hexagonal CoRu3 (P6_3/mmc, hexagonal)
functional: ML-r2SCAN
shear modulus of elasticity: 164 GPa